R-3m NaInS2(10-14) on Pnma SrTa2O6(001) was studied in ML-r²SCAN+rVV10 with HSE06 band edges, where its band offset VBM(NaInS2) − VBM(SrTa2O6) equals 1.83 eV. a NaYS2(10-14)/Na2S(111) stack, coincidence cell 2 was studied in ML-r²SCAN+rVV10 with HSE06 band edges, where its band offset VBM(NaYS2) − VBM(Na2S) equals 0.00 eV. Within ML-r²SCAN+rVV10 with HSE06 band edges, a Ho2O3(100)/rhombohedral LaAlO3(01-12) stack (remark: 4f levels left out) is found to have a band offset VBM(Ho2O3) − VBM(LaAlO3) of -0.83 eV. a cubic ZnS(100)/RbH(100) stack was studied in ML-r²SCAN+rVV10 with HSE06 band edges, where its band offset VBM(ZnS) − VBM(RbH) equals 0.48 eV. Within ML-r²SCAN+rVV10 with HSE06 band edges, a Ge2As2Te5(0001)/ZnGa2O4(110) stack is found to have a band offset VBM(Ge2As2Te5) − VBM(ZnGa2O4) of 3.19 eV. an IrP3(100)/ZnGa2O4(100) stack was studied in ML-r²SCAN+rVV10 with HSE06 band edges, where its band offset VBM(IrP3) − VBM(ZnGa2O4) equals 4.33 eV. a LiBr(100)/monoclinic HfO2(111) stack was studied in ML-r²SCAN+rVV10 with HSE06 band edges, where its band offset VBM(LiBr) − VBM(HfO2) equals 0.85 eV. Within ML-r²SCAN+rVV10 with HSE06 band edges, a NaCl(100)/Li3N(10-10) stack is found to have a band offset VBM(NaCl) − VBM(Li3N) of -4.43 eV. Within ML-r²SCAN+rVV10 with HSE06 band edges, a cubic CdS(110)/SrGd2O4(001) stack, coincidence cell 2 (remark: 4f levels left out) is found to have a band offset VBM(CdS) − VBM(SrGd2O4) of 0.46 eV. an AlGaN2(100) [wurtzite (11-20)]/PbS(100) stack was studied in ML-r²SCAN+rVV10 with HSE06 band edges, where its band offset VBM(AlGaN2) − VBM(PbS) equals -1.65 eV. a LiI(100)/AlInN2(100) [wurtzite (11-20)] stack was studied in ML-r²SCAN+rVV10 with HSE06 band edges, where its band offset VBM(LiI) − VBM(AlInN2) equals -0.36 eV. Fm-3m K2S(110) on Pbca HfO2(011) was studied in ML-r²SCAN+rVV10 with HSE06 band edges, where its band offset VBM(K2S) − VBM(HfO2) equals 1.64 eV. Fm-3m SnTe(100) on P-62m CaP(10-10) was studied in ML-r²SCAN+rVV10 with HSE06 band edges, where its band offset VBM(SnTe) − VBM(CaP) equals 0.46 eV. Within ML-r²SCAN+rVV10 with HSE06 band edges, an AlN(0001)A/Cu2HgSiTe4(001) stack is found to have a band offset VBM(AlN) − VBM(Cu2HgSiTe4) of -2.19 eV. a cubic BN(110)/CaMg2N2(0001) stack was studied in ML-r²SCAN+rVV10 with HSE06 band edges, where its band offset VBM(BN) − VBM(CaMg2N2) equals -2.18 eV. Within ML-r²SCAN+rVV10 with HSE06 band edges, a RbI(100)/triclinic HfZrO4(001) [baddeleyite (001)] stack is found to have a band offset VBM(RbI) − VBM(HfZrO4) of 1.10 eV.